Estimates, from a fitted model

Columns: ML-estimated band gap [eV]; ML-estimated optical dielectric constant; ML-estimated heat of formation [eV/at.]; ML-estimated highest zone-center phonon frequency [THz]; ML-estimated heat conductivity [W/(m K)]
Ca3Al2H6SeO8F8 6.19 2.3 -2.59 65 1.54
Na1.8Cs0.2GeTeO6 4.10 2.9 -1.79 24 3.02
LaTaNb2O9 (Pnma, orthorhombic) 3.32 5.3 -3.16 28 1.69
WO0.44S1.56 1.97 10 -1.04 19 38.7
Ho0.7Gd0.3VO4 3.64 4.0 -3.17 27 6.5
Ni(SnN)2 0.56 14 0.00 19 13.4
AgCdAs0.98P0.02S3 2.16 6.7 -0.34 12 0.51
K4NaC3N3O4 4.89 2.4 -1.23 57 1.33
Br6Sn4Se 2.47 6.8 -0.76 5.5 0.501
CuTa0.98V0.02O3 2.13 5.4 -2.30 25 2.31
Y1.9La0.1O3 5.74 3.6 -3.93 18 7.1
Nd2Mo3O12 3.71 3.8 -2.61 28 2.10
LiGaS1.33Se0.67 3.63 4.7 -1.18 12 4.89
Sn3Os2 0.08 21 0.01 7.3 3.77
Eu2ZnSi2S6O 2.60 4.5 -1.74 21 1.43
Na2SnO2.7S0.3 3.19 3.1 -1.86 20 2.27
CaSe0.6S0.4 4.03 4.8 -2.39 7.6 7.5
Cs2GeBr6 2.40 3.4 -1.38 7.1 0.53
SrSc0.8Al0.2CuTe3 1.06 9 -1.21 7.3 0.98
Ba2As1.7Bi0.3Se5 1.33 8 -1.14 8.3 0.490
Nd3ScP7Bi3O28 4.42 3.6 -2.74 33 1.71
LaMgGe2S6 2.61 5.8 -1.22 13 1.14
Ag5IF6 2.16 3.9 -1.17 12 0.417
Ti0.3Hf0.7O3 3.48 4.3 -2.77 29 3.05
Ta2PtS6 (C2/m, monoclinic) 0.74 16 -0.91 12 14.5
Cs0.99SmAg0.01CdS3 (Cmcm, orthorhombic) 3.09 4.8 -1.66 9.2 0.99
Cd3Te2Se 1.40 6.9 -0.58 5.3 2.58
Ca0.85Sr0.15CrO3 0.87 7.0 -2.70 22 3.23
AgO0.96Cl0.04 1.26 12 -0.08 18 1.87
LiNbO6Te 3.40 4.5 -2.06 26 4.15
AlS0.7Se0.3 2.54 6.1 -1.11 14 5.4
Li3Er3P4 1.22 9 -1.34 12 3.08